Approximate values from a learned model for possibly hypothetical materials.

Within ML-r2SCAN with hybrid band edges, Ge covered by a-Sn0.8La0.2O1.9 (remark: a learned potential made the glass; this method failed a lab check) is found to have an electron barrier of -0.11 eV.